# Estimates from a network trained on simulations for possibly hypothetical materials (not first-principles results)

Calculations on Ni₂PtTm₃ [P-3m1, no. 164] with ML-r²SCAN yield an unscreened plasma frequency of 5.6 eV.